# Output of a DFT surrogate for materials that may not exist

compound & space group & system & method & remark & result \\
\hline
Zn$_3$Mo$_2$O$_9$(101) covered by CaO(100) & - & - & ML-r²SCAN+rVV10 with HSE06 band edges & - & hole barrier from CaO into Zn$_3$Mo$_2$O$_9$ 0.9 eV \\
Cu$_{15}$Ge$_5$As$_4$Se$_{16}$ & Pmm2 & - & ML-r²SCAN+rVV10 & - & ΔE$_f$ -0.2 eV/atom \\
Sr$_6$Y$_2$Ga$_4$O$_{15}$ & C2 & gallium vacancy diffusion, ion charge: 2, path: the easiest & ML-HSE06 on a learned potential's paths & - & barrier height for migration 1.6 eV \\
Zr2AgC & Cmcm & - & ML-r²SCAN & - & shear modulus of elasticity 56 GPa \\
La2(SeO3)3 & Pnma & Cl on O's site & ML-HSE06 & further charges may be stable & (0/1-) acceptor level above the valence band 2.7 eV \\
Sc$_2$AlSe & Cmcm & - & ML-r²SCAN & - & Drude plasma frequency 3.0 eV \\
non-crystalline silicon magnesium oxynitride (Si$_{0.92}$Mg$_{0.08}$O$_{1.518}$N$_{0.268}$) & - & - & ML-HSE06 & a learned potential made the glass & predicted bandgap energy with band tails included 5.0 eV \\
cubic TiC(100)/orthorhombic Ag2BaSnSe4(001) & - & - & ML-r²SCAN+rVV10 & this method failed a lab check & interface separation energy 0.6 J/m2 \\
LaCu$_2$Ti & Cmcm & - & ML-r²SCAN & - & electrical resistivity at 300 K 92 μΩ cm \\
K$_2$LiMnO$_4$ & C2/m & - & ML-r²SCAN+U, with HSE06's ε∞ & - & total (electronic + ionic) dielectric constant 8 \\
VIr2 & P63/mmc & - & ML-r²SCAN & without LO-TO splitting & highest Γ-point phonon frequency 256 1/cm \\
Ge2FeRh3Sb2 & P-4m2 & (103) surface & ML-RPBE & - & E$_{ads}$(O) from RPBE 0.4 eV \\
CuAs$_2$O$_6$ & C2 & - & ML-r²SCAN & - & ΔE$_f$ -1.1 eV/atom \\
Ba$_2$PCl(0001)/Cu$_3$NbSe$_4$(110) & - & - & ML-r²SCAN+rVV10 & this method failed a lab check & interface separation energy 0.7 J/m2 \\
ZrMo$_6$Te$_8$ & R$\bar{3}$ & - & ML-r²SCAN & - & shear modulus of elasticity 30 GPa \\
HfSiO$_4$(110) covered by Na$_3$P(10$\bar{1}$1) & - & - & ML-r²SCAN+rVV10 with HSE06 band edges & - & hole barrier from Na$_3$P into HfSiO$_4$ 5.0 eV \\
GaAs$_{0.5}$Sb$_{0.5}$/Hg$_{0.0625}$Zn$_{0.125}$Cd$_{0.8125}$Se interface grown on InP(001) & - & - & ML-HSE06 + spin-orbit coupling & this method failed a lab check & hole barrier from GaAs$_{0.5}$Sb$_{0.5}$ into Hg$_{0.0625}$Zn$_{0.125}$Cd$_{0.8125}$Se 1.1 eV \\
Li$_6$SrTi$_2$Zr$_2$N$_8$ & R$\bar{3}$m & - & ML-r²SCAN & - & shear modulus of elasticity 120 GPa \\
BaPr$_2$B$_7$ & I$\bar{4}$m2 & - & ML-r²SCAN & - & shear modulus of elasticity 62 GPa \\
amorphous As52Ge19Se29 & - & - & ML-r²SCAN with HSE06's shift & a learned potential made the glass; this method failed a lab check & predicted optical band gap E$_g$ from the Tauc plot 1.0 eV \\
Mg$_2$InVO$_6$ & R3 & - & ML-r²SCAN & - & incompressibility 157 GPa \\
amorphous SiO2/HfO2 with an oxide layer of 75% Ti and 25% P & - & - & ML-r²SCAN & a learned potential made the glass; this method failed a lab check; the HfO2 is largely crystalline & ΔVt -0.21 V \\
LaSnNbS5 & P21 & - & ML-r²SCAN+rVV10 & - & predicted energy gap 0.3 eV \\
film of GdSi on CdTe(110) & - & - & ML-r²SCAN & - & interfacial energy γ -0.2 J/m2 \\
Zn2PtO4 & P1 & Pt on Zn's site & an ML model of the study of a defect (r²SCAN, against HSE06's band edges) & further charges may be stable & defect formation energy for a midgap Fermi level, minimized over the allowed atomic chemical potentials 1.1 eV \\
SrBi$_2$O$_4$(100) covered by SnO$_2$(110) & - & - & ML-r²SCAN+rVV10 with HSE06 band edges & - & hole barrier from SnO$_2$ into SrBi$_2$O$_4$ -1.4 eV \\
Sr$_3$AlF$_9$ & Pnma & vacancy on the fluorine sublattice & ML-r²SCAN with HSE06 band edges & further charges may be stable & (1+/0) donor level above the valence band 7.1 eV \\
Hg0.125Zn0.875S0.25Te0.75/In0.6875Ga0.3125As0.5P0.5 on GaSb(001) & - & - & ML-HSE06 + spin-orbit coupling & this method failed a lab check & hole barrier from Hg$_{0.125}$Zn$_{0.875}$S$_{0.25}$Te$_{0.75}$ into In$_{0.6875}$Ga$_{0.3125}$As$_{0.5}$P$_{0.5}$ -0.1 eV \\
non-crystalline Ga$_{0.38}$Ta$_{0.34}$Y$_{0.28}$O$_{1.84}$ & - & - & ML-r²SCAN & a learned potential made the glass & formation energy -2.9 eV/atom \\
Fm-3m Ca(110) on R-3c AlF3(11-20), fit 3 & - & - & ML-r²SCAN+rVV10 with HSE06 band edges & this method failed a lab check & electron Schottky barrier 2.0 eV \\
two-layer In$_2$S$_5$ slab & - & - & ML-r²SCAN+rVV10 & this method failed a lab check & separation work 0.38 J/m2 \\
WFePd$_6$ & Pbam & (120) slab & ML-r²SCAN & - & work function 4.8 eV \\